Output of a DFT surrogate for real and hypothetical materials (not calculations).

CuKMnS2 in I-4m2, no. 119, v_K migration, ion charge: 2, path: the easiest by ML-HSE06 on a learned potential's paths → migration energy ΔEm 0.61 eV